{"compound": "Cr2AgTePt8", "space_group": "P3m1", "method": "ML-r²SCAN", "formation energy [eV/atom]": -0.2}
{"compound": "Mg3P7 (magnesium phosphide)", "space_group": "P6_3/mmc, No. 194", "method": "ML-r²SCAN", "formation energy [eV/atom]": -0.3}
{"compound": "AgBi2TiTe4 (silver bismuth titanium telluride)", "space_group": "P2/m, No. 10", "method": "ML-r²SCAN+rVV10", "formation energy [eV/atom]": -0.3}
{"compound": "intermetallic Sc4Rh2CuIn", "space_group": "R-3m, No. 166", "method": "ML-r²SCAN", "formation energy [eV/atom]": -0.7}